Surrogate-model predictions

[ML-predicted r2SCAN+rVV10] Fm3̄m ScSe(100) on top of R3̄m MgB₉N(0001) (remark: this method failed a lab check: work of separation): W_sep = 1.4 J/m²
[ML-predicted r2SCAN+rVV10] 4H SiC(0001)B on Immm Na2PtO2(011): W_sep = 1.8 J/m²
[ML-predicted r2SCAN+rVV10] Im3̄m Ta(100) on top of Pm3̄m HfRu(100): W_sep = 7.1 J/m²
[ML-predicted r2SCAN+rVV10] Imma Zn₂SnO₄(001) [spinel (100)] on top of Fm3̄m SnF₃(100): W_sep = 0.8 J/m²
[ML-predicted r2SCAN+rVV10] Pm3̄m TiIr₃(110) on top of P6₃/mmc WB₂(0001): W_sep = 6.2 J/m²
[ML-predicted r2SCAN+rVV10] Pnma Cr₃C₂(001) on top of Pnnm RuSb₂(010) (remark: this method failed a lab check: work of separation): W_sep = 2.4 J/m²
[ML-predicted r2SCAN+rVV10] P4/nmm HfSiS(001) on top of P6̄m2 TaN(112̄0): W_sep = 1.6 J/m²
[ML-predicted r2SCAN+rVV10] Pm-3m LaZn(110) on P63/mmc Sr(0001): W_sep = 1.1 J/m²
[ML-predicted r2SCAN+rVV10] P4/mmm TaRu(101) on top of Pmn2₁ WTe₂(001): W_sep = 1.5 J/m²
[ML-predicted r2SCAN+rVV10] Pm3̄m BaSnO₃(110) on top of P2₁/c As₂S₃(010): W_sep = 0.7 J/m²
[ML-predicted r2SCAN+rVV10] Fm3̄m Ni(110) on top of R3m BaTiO₃(112̄0) (remark: this method failed a lab check: work of separation): W_sep = 1.4 J/m²
[ML-predicted r2SCAN+rVV10] Pmmn Ag3Sn(001) on P-3m1 AgScSe2(10-12) (remark: this method failed a lab check: work of separation): W_sep = 0.8 J/m²
[ML-predicted r2SCAN+rVV10] Pbcn W2C(010) on R3m InSe(0001) (remark: this method failed a lab check: work of separation): W_sep = 1.5 J/m²
[ML-predicted r2SCAN+rVV10] NiAl(110) on Al2SiO5(001) (andalusite structure) (remark: this method failed a lab check: a work of adhesion's change between two substrates): W_sep = 1.1 J/m²
[ML-predicted r2SCAN+rVV10] Pm-3n Nb3Pt(110) on C2/m SrBi2O4(100) (remark: this method failed a lab check: work of separation): W_sep = 1.6 J/m²
[ML-predicted r2SCAN+rVV10] Pm3̄m TiIr₃(110) on top of I4₁/a BaAu₂O₄(112) (remark: this method failed a lab check: work of separation): W_sep = 4.4 J/m²
[ML-predicted r2SCAN+rVV10] Cmcm Fe3Al2Si4(001) on Fm-3m Pb(110): W_sep = 1.7 J/m²
[ML-predicted r2SCAN+rVV10] Fm-3m Ac(110) on Cmcm Zr3AlN(010): W_sep = 2.1 J/m²
[ML-predicted r2SCAN+rVV10] Fm3̄m TiC(100) on top of P6₃/mmc Ti₃AlC₂(0001): W_sep = 4.1 J/m²
[ML-predicted r2SCAN+rVV10] Pm3̄n Mo₃Ge(100) on top of P4₂/mnm Bi₂MgO₆(100) (remark: this method failed a lab check: work of separation): W_sep = 5.1 J/m²
[ML-predicted r2SCAN+rVV10] Fm3̄m YP(100) on top of Pbcn Mo₂C(101): W_sep = 2.2 J/m²
[ML-predicted r2SCAN+rVV10] I4/mmm Mn2Au(110) on C2/m Pt3Si(11-1): W_sep = 3.2 J/m²
[ML-predicted r2SCAN+rVV10] R3̄m Bi₄Se₃(0001) on top of Pm3̄m ScAl₃(111): W_sep = 0.8 J/m²
[ML-predicted r2SCAN+rVV10] Pm3̄m ScAl₃(110) on top of P6₃/mmc TiSe(101̄0): W_sep = 1.5 J/m²
[ML-predicted r2SCAN+rVV10] I4/mcm Zr₂Si(001) on top of Im3̄m Li(110): W_sep = 2 J/m²
[ML-predicted r2SCAN+rVV10] P3̄m1 MgBe₂N₂(0001) on top of Pm3̄m SrMnO₃(111): W_sep = 1.3 J/m²
[ML-predicted r2SCAN+rVV10] P6₃/mmc Hf(101̄1) on top of Pm3̄m TmMg(100): W_sep = 2.7 J/m²
[ML-predicted r2SCAN+rVV10] P4/mmm TaRu(101) on C2/m Ga4GeO8(001) (remark: this method failed a lab check: work of separation): W_sep = 2.9 J/m²
[ML-predicted r2SCAN+rVV10] P4/nmm SrHCl(001) on top of P4₂/mnm MgF₂(110): W_sep = 0.3 J/m²
[ML-predicted r2SCAN+rVV10] Pmn21 Cu2CdSiS4(110) on Fm-3m BaS(100): W_sep = 0.5 J/m²
[ML-predicted r2SCAN+rVV10] Pm3̄n W(110) on top of Pm3̄m ScPt₃(110): W_sep = 5.6 J/m²
[ML-predicted r2SCAN+rVV10] I4/mmm MoSi2(001) on Pbam Ca2SnO4(101) (remark: this method failed a lab check: work of separation): W_sep = 1.7 J/m²